* orthorhombic Sr2MgIr2 intermetallic (Immm), (0 1 0) facet: ML-RPBE RPBE-calculated hydrogen adsorption energy ΔE_H* -0.69 eV
* orthorhombic magnesium gallium nickel oxide (Mg2Ga6NiO12) (Imma), O vacancy migration, ion charge: -2, path: the easiest: ML-r²SCAN+U on a learned potential's paths activation energy for migration 1.26 eV
* tetragonal SrCuSF (0 0 1) (P4/nmm): ML-r²SCAN valence band maximum below the vacuum level 4.28 eV
* TaAs (001) [I41md] on top of Rb2PtS2 (011) [Immm]: ML-r²SCAN+rVV10 with HSE06 band edges (remark: this method failed a lab check) electron Schottky barrier 0.44 eV
* junction between Si0.21875Sn0.78125 and Si0.75Ge0.25 on Si(001): ML-HSE06 + SOC (remark: this method failed a lab check) conduction band offset Ec(second layer) − Ec(first layer) 0.00 eV
* BaPdS (P63/mmc): ML-r²SCAN+rVV10 estimated Eg 0.00 eV
* Ta3VMn (P21/m), (012) surface: ML-r²SCAN electron work function 4.33 eV
* triclinic cesium potassium ruthenium oxide (Cs11K5Ru2O12) (P1): ML-r²SCAN+rVV10 me* 12.4 m₀
* a-SiO2/a-HfO2 heterostructure with a ternary oxide interlayer of 75 cation% Tl and 25 cation% Ca: ML-r²SCAN (remark: a learned potential made the glass; this method failed a lab check; the HfO2 is largely crystalline) threshold-voltage change (ΔVTH) -1.110 V
* amorphous As14Ge16Si24Te46: ML-HSE06 (remark: a learned potential made the glass) estimated Eg (without band tails) 1.51 eV
* monoclinic Y12Al4Ga9Ru3 intermetallic (Cm): ML-r²SCAN, quasi-harmonic to first order mean linear thermal expansion coefficient at 300 K from r2SCAN 11.2 ppm/°C
* tetragonal MgAg5Ga2 intermetallic (P-4m2): ML-r²SCAN estimated Eg 0.00 eV
* amorphous Al0.39Si0.34La0.27O1.67: ML-HSE06 (remark: a learned potential made the glass) estimated E_gap (incl. tail states) 5.59 eV
* amorphous LaSiTiNbOxNy (La:Si:Ti:Nb = 33:32:27:8, O:N = 78:22): ML-r²SCAN+rVV10 (remark: a learned potential made the glass) density ρ 4.65 g/cm³
* tetragonal Ba5Sr5Bi4Au2O2 (1 1 2) (P4/mmm): ML-r²SCAN surface energy 0.58 J m⁻²
* orthorhombic magnesium arsenide (MgAs2) (Pna21), (1 0 0) facet: ML-RPBE COOH adsorption energy using the revised PBE functional of Hammer, Hansen and Nørskov -0.19 eV
* tetragonal Ta4Ni3Bi9 intermetallic (I4/mmm): ML-r²SCAN modulus of rigidity (G) 18.3 GPa
* orthorhombic Ba9La3Ge16Mo4Pd12 (0 0 1) (Immm): ML-r²SCAN surface energy 0.51 J m⁻²
* monoclinic RhSb3O9 (Pm): ML-r²SCAN modulus of rigidity (G) 94 GPa
* orthorhombic Rh2Pt9Cu intermetallic (Amm2): ML-r²SCAN estimated Eg 0.00 eV
* P42/mnm MgF2(100) on Cmcm V2B3(111): ML-r²SCAN+rVV10 (remark: this method failed a lab check) work of interfacial separation 0.77 J m⁻²
* orthorhombic MnSbO4 (1 1 0) (Cmmm): ML-RPBE RPBE-calculated oxygen adsorption energy ΔE_O* 3.03 eV
* Sr3Hf7Pb2O21 (Fmm2), (100) surface: ML-r²SCAN surface energy 1.19 J m⁻²
* monoclinic nickel vanadium sulfide (NiV2S4) (C2/m), one sulfur and one vanadium atom with their lattice sites swapped, charge: 0: ML-r²SCAN close anti-site pair energy 5.10 eV